These calculated values have been blurred a little, so none is exact.

In the approximate HSE06 with spin–orbit coupling description of substitutional Se on Si site 4 (1 Co and 4 Si neighbors) in layer 2 of the a-Co<sub>0.50</sub>Si<sub>0.50</sub>/Si interface (sample 2), the ΔE<sub>seg</sub> (bulk reference) is about -1.58 eV.
The entry for SrFI on InSe (remark: this method failed a lab check: barrier for holes) records the approximate r2SCAN+rVV10 with HSE06 band edges E<sub>v</sub>(InSe) - E<sub>v</sub>(SrFI) as 0.8 eV.
The approximate hybrid DFT (HSE06) value of the metastable transition level ε(-/2-) measured from the VBM for titanium on the aluminum site complexed with carbon on the aluminum site in α-Al<sub>2</sub>O<sub>3</sub> (R-3c) (remark: C_Al–Ti_Al(-1) has rearranged away from the named sites) is about 5.71 eV.
For the barrier to long-range migration in three dimensions for vacancy-assisted diffusion of substitutional magnesium on gallium sites in GaP (F-43m, zinc-blende, net charge -4) (remark: The guest and the vacancy have formal charges of one sign, so they may repel, and be kept together only by the definition; In r2SCAN a form with the empty site further from the guest, or the host further rearranged, lies up to 0.3 eV below the lowest compact form; The r2SCAN search in 216 sites also met a path whose top is at only about 1.8 eV), the approximate hybrid DFT (HSE06) value is about 2.3 eV.
With the approximate hybrid DFT (HSE06) functional, the binding energy (positive if bound) for neutral defects for hydrogen in an interstitial position complexed with lithium on the magnesium site in rocksalt MgO works out to about 6.0 eV.
The approximate r2SCAN+rVV10 with HSE06 band edges E<sub>v</sub>(PbI<sub>2</sub>) - E<sub>v</sub>(PbO) for the PbO/PbI<sub>2</sub> vdW heterojunction (remark: this method failed a lab check: barrier for holes) is -1.0 eV.
We consider hexagonal CdSe(11-20) with a rhombohedral BaTiF<sub>6</sub>(10-10) overlayer, for which the approximate r2SCAN+rVV10 with HSE06 band edges E<sub>v</sub>(BaTiF<sub>6</sub>) - E<sub>v</sub>(CdSe) is -4.90 eV.
System: germanium on the aluminum site complexed with germanium on the aluminum site in 2H-AlN (remark: the host may rearrange around Ge_Al–Ge_Al(-2)); functional: approximate DFT (r2SCAN); transition level ε(0/2-) measured from the VBM: 4.52 eV.
In this work, the transition level ε(+/0) measured from the VBM for hydrogen in an interstitial position complexed with a vacancy on the zirconium sublattice in ZrHfO<sub>4</sub> (Pc, ordered mixed crystal) (remark: the host may rearrange around v_Zr–H_i(+1); the host may rearrange around v_Zr–H_i(0)) at the approximate PBE0 level is 2.0 eV.
The approximate hybrid DFT (HSE06) migration energy along [1 0 1] for vanadium interstitial migration in HfO<sub>2</sub> (P2<sub>1</sub>/c, monoclinic, doubly positive, unpaired electrons: 3) is 2.32 eV.
Within the approximate DFT (r2SCAN) approximation, the unrelaxed W<sub>ad</sub> for a film of Ru<sub>3</sub>Tc on amorphous ZrO<sub>2</sub> (remark: a learned potential made the glass) takes the value 2.4 J/m2.
For a system consisting of carbon at a substitutional site complexed with boron at a substitutional site in diamond-cubic Ge, the approximate hybrid DFT (HSE06) binding energy (positive if bound) for neutral defects is -0.1 eV.
The approximate DFT (r2SCAN) number for the impurity segregation energy (interface minus bulk In<sub>0.5</sub>Al<sub>0.5</sub>As) of interstitial Cu at the In<sub>0.5</sub>Al<sub>0.5</sub>As/In<sub>0.5</sub>Ga<sub>0.5</sub>As(001) interface (impurity sheet density 0.72×10¹⁴ cm⁻²) is about -0.05 eV.
